Np₃Se₅ [Pnma] by ML-DD-r²SCANH with spin-orbit coupling => predicted E_gap 0.90 eV
YIn₃O₆ [Pcca] by ML-HSE => predicted E_gap 3.12 eV
FrPH₂ [Pmmn] by ML-HSE => predicted E_gap 2.52 eV
Cu₈Zn₃FeSe₁₂ [P1] by ML-HSE => predicted E_gap 0.00 eV
AgZnSb₂Se₄ [P1] by an ML model of an optimally tuned hybrid with spin-orbit coupling => predicted E_gap 1.00 eV
ScSb3S6 [P21/m] by an ML model of an optimally tuned hybrid with spin-orbit coupling => predicted E_gap 1.46 eV
KZr₂SbSe₆ [P3̄1m] by ML-HSE => predicted E_gap 1.71 eV
Fr₂TlAs [Amm2] by ML-evGW0 => predicted E_gap 0.86 eV
PbNbSe₂ [P6₃/mmc] by ML-HSE => predicted E_gap 0.00 eV
RaCu₂O₄ [I4₁/a] by ML-evGW0 => predicted E_gap 1.95 eV
Ba(BrH₃)₂(BH₄)₂ [Pnc2] by ML-HSE => predicted E_gap 6.97 eV
BaAc2ZnTe5 [I4/mcm] by ML-HSE => predicted E_gap 1.15 eV
Sc₃PtSi₃ [C2/m] by ML-HSE => predicted E_gap 0.00 eV
Ni₄Co₅Te₃O₁₈ [C2/c] by ML-HSE => predicted E_gap 2.82 eV
Mn5(Au2O7)4 [P-1] by ML-HSE => predicted E_gap 0.92 eV
KLiTh₂O₅ [P1] by ML-GW (G0W0 from r²SCAN) => predicted E_gap 6.01 eV
Ag₂GaBO₄ [P2₁/c] by ML-HSE => predicted E_gap 2.22 eV
CrV2O6 [P42/mnm] by ML-HSE => predicted E_gap 1.07 eV
CdAl2Se4 [I-4] by ML-DD-r²SCANH with spin-orbit coupling => predicted E_gap 3.62 eV
PrZr₃F₁₅ [R3m] by ML-HSE (remark: 4f levels left out) => predicted E_gap 8.28 eV
Cs₂Bi₂Ta₂WO₁₂ [C2/m] by ML-HSE => predicted E_gap 3.89 eV
AcSm₂W₃N₃O₉ [P1̄] by ML-HSE (remark: 4f levels left out) => predicted E_gap 4.04 eV
MgSb2S4 [Fd-3m] by ML-GW (G0W0 from HSE06) => predicted E_gap 2.05 eV
Sr₃B₂S₆ [C2/c] by ML-GW (G0W0 from HSE06) => predicted E_gap 4.45 eV